Machine-learning estimates, not calculations

We ran surrogate HSE06 on W substituting In and migrating via a In vacancy [0] in bixbyite In2O3 and found that its migration barrier is 3.34 eV.
When substitutional As on the O sublattice diffusing with a O vacancy in charge state -1 in Al2O3 [C2/m] (θ-phase) is calculated with ML-predicted r2SCAN, the kinetic barrier to long-range diffusion is 4.14 eV.
When Y on Si's site next to interstitial Mn in zircon, ZrSiO4 is calculated with ML-predicted HSE06 (remark: shallow levels aren't counted), the E(+1/0) − E_VBM is 3.57 eV.
We ran ML-HSE06 on fluorine replacing an oxygen atom next to substitutional tungsten on the titanium sublattice in rutile TiO2 and found that its binding energy with pair and constituents neutral is 0.01 eV.
When Mg on La's site next to N on O's site in hexagonal La2O3 is calculated with ML-estimated HSE06, the binding energy (positive if they attract) (Mg_La(+1) + N_O(+5) → Mg_La–N_O(+6)) is 2.3 eV.
When As in interstitial configuration in charge state +1 in ZrO2 [P21/c] (monoclinic) is calculated with estimated r2SCAN, the migration barrier is 2.76 eV.
We ran surrogate HSE06 on Ag occupying one Ge site immediately neighbouring Sn on the Ge sublattice in hexagonal GeO2 and found that its binding energy (positive if they attract) (Ag_Ge(0) + Sn_Ge(0) → Ag_Ge–Sn_Ge(0)) is 0.33 eV.
We ran ML-HSE06 on Li on Ga's site next to Te on O's site in β-Ga2O3 [C2/m] (remark: shallow levels aren't counted) and found that its +2/0 level relative to the VBM is 2.31 eV.
We ran ML-estimated HSE06 on the nearest-neighbour pair of a single Sn atom replacing Ge and Cu on the Ge sublattice in diamond-cubic Ge (remark: shallow levels aren't counted) and found that its transition level above valence band (-1/-3) is 0.69 eV.
When the Re_Si-Li_i pair in α-quartz SiO2 is calculated with ML-HSE06 (remark: shallow levels aren't counted), the (-1/-2) level measured from the valence band maximum is 7.59 eV.
We ran ML-HSE06 on C on Si's site next to Re on Si's site in beta-Si3N4 and found that its binding energy (positive if they attract) (C_Si(0) + Re_Si(+1) → C_Si–Re_Si(+1)) is 0.66 eV.
When a complex of C on the Mg site and a Sc_Mg substitution in MgO [Fm-3m] is calculated with ML-predicted HSE06 (remark: shallow levels aren't counted), the +1/0 charge-state transition energy above the VBM is 5.07 eV.
When the W-on-Hf substitution and C at a site normally held by Hf on neighbouring sites in monoclinic HfO2 is calculated with ML-predicted HSE06, the binding energy (positive if they attract) (C_Hf(-2) + W_Hf(-1) → C_Hf–W_Hf(-3)) is 0.67 eV.
When N migration by the interstitial mechanism in CdTe [F-43m] (zinc-blende, charge 0) is calculated with ML-predicted HSE06, the migration energy is 0.92 eV.
When interstitial Li next to interstitial Li in zinc-blende GaAs is calculated with ML-predicted HSE06, the binding energy of the pair in charge state +2 is -0.3 eV.
When F substituting for C adjacent to one F atom in place of a host C atom in 4H-SiC is calculated with surrogate HSE06 (remark: shallow levels aren't counted), the +2/0 ionization level above the VBM is 2.15 eV.